Estimates, from a fitted model

# ML-estimated average volume per atom [Å³]; ML-estimated shear modulus G [GPa]; ML-estimated Debye temperature [K]; ML-estimated melting point T_m [kelvins]; ML-estimated heat of formation [eV/atom]
SrHfSi₃O₉ | 13.5 58 520 1952 -3.38
CaVH₆O₈ | 9.8 18 400 672 -1.59